Compound & Space group & Theory & Bulk resistivity times mean free path along the axis where the product is largest [×10⁻¹⁶ Ω m²] \\
\hline
Ni3Cu & Pnma, no. 62 & ML-r²SCAN & 10.5 \\
Zr2Fe3P4Ru6 & P4/nmm, no. 129 & ML-r²SCAN & 52 \\
CeTe2S & Cmcm, no. 63 & ML-r2SCAN+rVV10 & 268 \\
Mo3Au2Si4 & I4/mmm, no. 139 & ML-r²SCAN & 48.1 \\
Co8GaAl2 & C2/m, no. 12 & ML-r²SCAN & 12.1 \\
Al10Sn3P3 & P-31m, no. 162 & ML-r²SCAN & 33.5 \\
La2Zn3Si2 & C2/m, no. 12 & ML-r²SCAN & 34.0 \\
AgZr4Se8 & R-3m, no. 166 & ML-r2SCAN+rVV10 & 200 \\
Sc2Rh3In2 & R-3m & ML-r²SCAN & 18.8 \\
MgLaGe & I4mm & ML-r²SCAN & 59 \\
Sr9La2Si8Ge2 & P3, no. 143 & ML-r²SCAN & 242 \\
La2Te2Sn & C2/m, no. 12 & ML-r²SCAN & 237 \\
Ta2Nb3GeMo & P6_3mc, no. 186 & ML-r²SCAN & 19.2 \\
BaSr8Au4 & C2/m, no. 12 & ML-r²SCAN & 45.5 \\
HfMoSb & I4/mmm, no. 139 & ML-r²SCAN & 38.6 \\
N3NiAg & I4mm & ML-r²SCAN & 89 \\